# Output of a DFT surrogate for known or invented materials (not calculations)

Calculations on Dy2Ir3AuSn4 (space group P-4m2) with ML-DFT-r2SCAN yield a reflectivity at the bottom of the spectral dip of 36.9 %.
Calculations on tetragonal CaSc2AlIn8 (space group P4/mmm) with ML-DFT-r2SCAN yield a reflectivity at the bottom of the spectral dip of 62.2 %.
With ML-DFT-r2SCAN, we obtain for hexagonal Y6NiAl2 (space group P-62m) a reflectivity at the bottom of the spectral dip of 43.6 %.
With ML-DFT-r2SCAN, we obtain for hexagonal Ba2Al8Cr7Si8 (space group P6_3mc) a reflectivity at the bottom of the spectral dip of 47.7 %.
With ML-DFT-r2SCAN, we obtain for orthorhombic Sc3PdAg4 (space group Immm) a reflectivity at the bottom of the spectral dip of 37.0 %.
Calculations on monoclinic Sc8ZrN6 (space group C2/m) with ML-DFT-r2SCAN yield a reflectivity at the bottom of the spectral dip of 22.0 %.
With ML-DFT-r2SCAN, we obtain for orthorhombic Y3Mg2C (space group Cmmm) a reflectivity at the bottom of the spectral dip of 43.5 %.
With ML-DFT-r2SCAN, we obtain for MnCoNiAl (space group F-43m) a reflectivity at the bottom of the spectral dip of 39.0 %.
With ML-DFT-r2SCAN, we obtain for rhombohedral Ta2Co3Ag2 (space group R-3m) a reflectivity at the bottom of the spectral dip of 48.6 %.
With ML-DFT-r2SCAN, we obtain for Sr2Pt4ZnSn3 (space group P-4m2) a reflectivity at the bottom of the spectral dip of 43.5 %.
With ML-DFT-r2SCAN, we obtain for monoclinic ThNb12Mo2Pd3 (space group C2/m) a reflectivity at the bottom of the spectral dip of 58.2 %.
Calculations on tetragonal CaNiSi3 (space group I4mm) with ML-DFT-r2SCAN yield a reflectivity at the bottom of the spectral dip of 47.9 %.
With ML-DFT-r2SCAN, we obtain for cubic YbCoNiGa (space group F-43m) a reflectivity at the bottom of the spectral dip of 45.9 %.
Calculations on tetragonal YScSb2 (space group I4/mcm) with ML-r2SCAN+rVV10 yield a reflectivity at the bottom of the spectral dip of 40.9 %.
With ML-DFT-r2SCAN, we obtain for cubic HfBi (space group Fm-3m) a reflectivity at the bottom of the spectral dip of 42.6 %.
Calculations on YSc2Mg3 (space group P4/mmm) with ML-DFT-r2SCAN yield a reflectivity at the bottom of the spectral dip of 47.8 %.
Calculations on orthorhombic Ca7Al3N2 (space group Cmmm) with ML-DFT-r2SCAN yield a reflectivity at the bottom of the spectral dip of 33.0 %.
Calculations on hexagonal AlCu2Zn (space group P6_3/mmc) with ML-DFT-r2SCAN yield a reflectivity at the bottom of the spectral dip of 47.8 %.
With ML-DFT-r2SCAN, we obtain for V4Te3Se (space group Cmmm) a reflectivity at the bottom of the spectral dip of 32.9 %.
Calculations on cubic Sc6Ga2OLa (space group Fm-3m) with ML-DFT-r2SCAN yield a reflectivity at the bottom of the spectral dip of 48.1 %.
With ML-DFT-r2SCAN, we obtain for orthorhombic La3Pd4Si4 (space group Immm) a reflectivity at the bottom of the spectral dip of 34.4 %.
With ML-DFT-r2SCAN, we obtain for tetragonal InGaCu2RuRh (space group P4/mmm) a reflectivity at the bottom of the spectral dip of 42.4 %.
Calculations on monoclinic Ca3Y3UAgPd6Rh (space group C2/m) with ML-DFT-r2SCAN yield a reflectivity at the bottom of the spectral dip of 40.6 %.
Calculations on orthorhombic Ca5YNi6 (space group Immm) with ML-DFT-r2SCAN yield a reflectivity at the bottom of the spectral dip of 42.2 %.
Calculations on cubic Li2AgZr (space group Fm-3m) with ML-DFT-r2SCAN yield a reflectivity at the bottom of the spectral dip of 49.3 %.
With ML-r2SCAN+rVV10, we obtain for monoclinic Np12Co3Te8Pt (space group C2/m) a reflectivity at the bottom of the spectral dip of 32.9 %.
Calculations on orthorhombic Ba3EuMg3Pd3 (space group Imm2) with ML-DFT-r2SCAN yield a reflectivity at the bottom of the spectral dip of 41.7 %.
With ML-DFT-r2SCAN, we obtain for trigonal Al3GeS2 (space group P3m1) a reflectivity at the bottom of the spectral dip of 21.4 %.
Calculations on tetragonal SnZr3Fe2 (space group P4/mmm) with ML-DFT-r2SCAN yield a reflectivity at the bottom of the spectral dip of 49.2 %.
Calculations on cubic MgZnRuAg (space group F-43m) with ML-DFT-r2SCAN yield a reflectivity at the bottom of the spectral dip of 41.6 %.
Calculations on trigonal BiRhSe2 (space group P3m1) with ML-r2SCAN+rVV10 yield a reflectivity at the bottom of the spectral dip of 47.9 %.
With ML-DFT-r2SCAN, we obtain for orthorhombic Sc2Zn5Ga3 (space group Ibam) a reflectivity at the bottom of the spectral dip of 51.9 %.